Surrogate-model predictions

rhombohedral Sb2Te2Se(0001)/α-Cr2O3(0001) by surrogate r²SCAN+rVV10 → ideal work of separation 0.51 J/m²
Fm-3m Cu(111) on C2/c Cu6Sn5(110) by surrogate r²SCAN+rVV10 → ideal work of separation 2.42 J/m²
orthorhombic BaCl2(001)/zinc-blende BeTe(111)B by surrogate r²SCAN+rVV10 → ideal work of separation 0.58 J/m²
Ti(0001)/V2C(110) (ζ-Fe2N type) stack by surrogate r²SCAN+rVV10 (remark: this method has passed no lab check, and failed one on pairs that react) → ideal work of separation 4.89 J/m²
orthorhombic V6Si5(110)/β′-TaRu(101) by surrogate r²SCAN+rVV10 → ideal work of separation 4.38 J/m²
orthorhombic TiSi(110)/tetragonal InBi(001) by surrogate r²SCAN+rVV10 → ideal work of separation 1.05 J/m²
hexagonal LaGa2(0001)/MAX-phase Ti2GaN(0001) by surrogate r²SCAN+rVV10 → ideal work of separation 3.55 J/m²
fcc Pt(111)/rhombohedral RbErO2(0001) by surrogate r²SCAN+rVV10 (remark: this method failed a lab check: work of separation) → ideal work of separation 0.61 J/m²